Estimates, from a fitted model

Likewise, V₃Ir₅ possesses an ML-estimated energy of formation of -0.37 eV/atom.
Likewise, Xe0.85La0.15 possesses an ML-estimated energy gap of 5.8 electron-volts.
Likewise, SnSb₂Cd possesses an ML-estimated energy gap of 0.27 electron-volts.
Likewise, SmRhSn possesses an ML-estimated Debye temperature Θ_D of 240 K.
Likewise, P6/mmm Ce₁₀Ge₈O₃ possesses an ML-estimated c lattice parameter of 8.65 Å.
Likewise, MnCrCs₄O₂F₅ possesses an ML-estimated average volume per atom of 20.5 Å³.
Likewise, CuI₂ possesses an ML-estimated energy of formation of -0.29 eV/atom.
Likewise, Nb₄Rh (P6₃/mmc) possesses an ML-estimated melting temperature T_m of 2075 K.
Likewise, Ho₆CuB₁₀S₂₅ possesses an ML-estimated energy gap of 1.2 electron-volts.
Likewise, InCu2BH10 possesses an ML-estimated Debye temperature Θ_D of 240 K.
Likewise, PbSbSeF2 (space group Cmcm) possesses an ML-estimated total thermal conductivity of 0.69 W/(m K).
Likewise, RbMoP₂Se₇ possesses an ML-estimated average volume per atom of 26.6 Å³.
Likewise, HoTaS₂ possesses an ML-estimated hardness of 11 gigapascals.
Likewise, Ca₃AlAs₃ possesses an ML-estimated energy gap of 2.0 electron-volts.
Likewise, I-43d Dy₃Se₄ possesses an ML-estimated cell parameter a of 8.21 Å.
Likewise, BaLa₂Sm₂S₇ possesses an ML-estimated C11 of 110 GPa.